A fitted model's guesses:

With ML-r2SCAN+rVV10, we obtain for MnGeAs₂ in I4̄2d a predicted band gap of 0.89 eV.
Calculations on an ordered In₀.₂₅Ga₀.₇₅Se(1 0 1) slab in Pnma with ML-r2SCAN+rVV10 yield a VBM depth below vacuum of 5.41 eV.
With ML-r2SCANh, we obtain for VIn₁₇Al₁₈P₃₆ in Pm a formation energy per atom of -0.57 eV atom⁻¹.
Calculations on the TiS/SiGe(001) interface with ML-DFT-r2SCAN yield an interface energy per unit area of 1.18 J/m2.
Calculations on Pd2O2F3 in C2/c with ML-DFT-r2SCAN yield a predicted band gap of 0.00 eV.
With ML-DFT-r2SCAN, we obtain for Sb as a dilute alloying solute in Ga in I4/mmm an enthalpy of solution from the pure element of 0.78 eV.
Calculations on a 312 MAX phase Ti₃GeC₂(0001) slab with ML-DFT-r2SCAN yield a surface energy σ of 2.49 J/m2.
Calculations on CaBiGa3O7 in Cmm2 with ML-DFT-HSE06 yield an electronic contribution to the dielectric constant of 3.62.
Calculations on a Zr₃RhGa₃(2 0 1̄) slab in C2/m with an ML model of the study of adsorption in HSE06 (starting from r2SCAN's structures) yield an adsorption energy E_ads of CO calculated with the HSE06 hybrid functional of -2.19 eV.
Calculations on a single Zr ↔ Au site swap in AuZr₂O₂ in I4/mmm (charge: 0) with ML-DFT-r2SCAN yield an energy cost of swapping two nearby atoms of 5.41 eV.
Calculations on Sr3AsBr3 in Pm-3m with ML-r2SCAN+rVV10 yield a G of 20.6 GPa.
Calculations on MnRu₂Si₂ in P4/nmm with ML-DFT-PBEsol yield a resistivity ρ at 300 K of 54 μΩ cm.